Surrogate-model predictions

{"compound": "ferroelectric orthorhombic HfO2", "system": "La substitutional on Hf adjacent to an interstitial vanadium atom", "method": "ML-DFT-HSE06", "E_bind (isolated defects minus complex) for La_Hf (q = -1) + vanadium_i (q = -3) → (La_Hf-vanadium_i) (q = -4) [eV]": 0.09}
{"compound": "3C-SiC", "system": "complex of S at a C site and substitutional Te on the C sublattice", "method": "ML-estimated HSE06", "binding energy (positive if they attract) (S_C(+2) + Te_C(+2) + e⁻ → S_C–Te_C(+3)) [eV]": -1.32}